Estimates from a network trained on simulations for materials that may not exist

- film of zircon-type HfSiO₄(101) on trigonal AlPO₄(101̄0): ML-r²SCAN+rVV10 with HSE06 band edges ΔEv (HfSiO₄ relative to AlPO₄) 2.77 eV
- Co(0001) on Sc2O3(110) (bixbyite structure): ML-r²SCAN+rVV10 (remark: this method failed a lab check) work of separation W_sep 1.35 J m-2
- VAlSe₄ (space group P2₁/c), (0 0 1) facet: ML-r²SCAN+rVV10 valence band maximum below the vacuum level 5.83 eV
- fcc Pd(100) on a trigonal ZrS₂(0001) substrate: ML-r²SCAN+rVV10 with HSE06 band edges (remark: this method failed a lab check) ΦBn 0.35 eV
- YBO₃ (space group Pnma), (1 0 0) facet, from the bulk band edges: ML-r2SCAN meta-GGA valence band maximum below the vacuum level 6.82 eV
- AgSr₂O₃ (space group C2/m): ML-r2SCAN meta-GGA shear elastic modulus 45.5 GPa
- PbRb₄Br₆ (space group R3̄c): ML-HSE06 hybrid DFT electronic part of the relative permittivity (εel) 2.98
- Fe₂BaGe₂ (space group I4/mmm): ML-r2SCAN meta-GGA ħω_p 1.27 eV
- Dy3Ti2Si4 (space group P21/c), (110) surface: ML-r2SCAN meta-GGA surface energy σ 1.63 J m-2
- CuGa2 on InAs(001): ML-r²SCAN with HSE06 band edges (remark: this method failed a lab check) ΦBn -0.34 eV
- SrCu2Zn (space group P63/mmc), (0001) surface: ML-r2SCAN meta-GGA work function φ 2.41 eV
- BiCa₃N (space group Pm3̄m), Biᵢ center: ML-r²SCAN with HSE06 band edges (remark: further charges may be stable) transition level ε(0/+1) measured from the VBM 0.34 eV
- Sn₃GaBa (space group I4mm), Va_Sn[0] center, Sn-rich regime: ML-r2SCAN meta-GGA formation enthalpy 0.29 eV
- ZrHfBa₂N₄ (space group I4̄), Baᵢ center: ML-r²SCAN with HSE06 band edges (remark: further charges may be stable) transition level ε(0/+1) measured from the VBM 2.67 eV
- PtSi contact to diamond(110): ML-r2SCAN meta-GGA areal energy density of the interface 3.90 J m-2
- SrNiO2(O2) (space group P-1): ML-r²SCAN and HSE06 electronic part of the relative permittivity (εel) 4.13